Crystal  Symmetry  Theory  Remark  Result
manganese-hafnium-calcium-boron metallic glass (57 at.% Mn, 20 at.% Hf, 14 at.% Ca and 9 at.% B)  -  ML-r²SCAN  a learned potential made the glass; the modulus is about 15% above a fully relaxed glass's  E 65 GPa
monoclinic TlPaO4  P21/c  ML-r²SCAN  -  electron effective mass 0.77 m_e
ZrSiSe/1L Sb2Te3 contact  -  ML-r2SCAN+rVV10 with HSE06 band edges  this method failed a lab check  ΦBn 0.33 eV
amorphous magnesium-boron-nitrogen-hydrogen (33 at.% Mg, 12 at.% B, 37 at.% N and 18 at.% H, 2.541 g/cc)  -  ML-r2SCAN+rVV10  a learned potential made the glass  formation energy per atom (E_form) -0.85 eV atom⁻¹